Crystal & Symmetry & Theory & Remark & Estimated band-gap energy [eV] \\
\hline
YHS & P63/mmc & ML-HSE06 & - & 2.89 \\
CaCoP4O12 & #15 & ML-HSE06 & - & 5.12 \\
KCuTiTe3 & #11 & ML-HSE06 & - & 0.27 \\
NaCrTe2 & #227 & ML-HSE06 & - & 0.48 \\
RbBiMo2S8 & #164 & an ML model of an optimally tuned hybrid with spin-orbit coupling & - & 2.05 \\
Ba4Sm4Zn3PtO15 & P63mc & ML-HSE06 & 4f levels left out & 4.27 \\
CdZnSi2As4 & I-4 & ML-HSE06+D3 & - & 1.72 \\
MgHf4Se8 & #12 & ML-HSE06 & - & 0.00 \\
ScAlBTeO8 & #65 & ML-HSE06 & - & 0.49 \\
K2Zn(SO4)2·4H2O & P21/c & ML-HSE06 & - & 6.91 \\
Sr12AgV7O32 & #1 & ML-HSE06 & - & 2.18 \\
Mn4AsPt2I & #121 & ML-HSE06 & - & 0.09 \\